Estimates for ideal, clean interfaces

Calculations on PdHg(101)/HfSe$_2$(0001) with ML-predicted r2SCAN+rVV10 (remark: this method failed a lab check: work of separation) yield a work of separation of 0.54 J/m².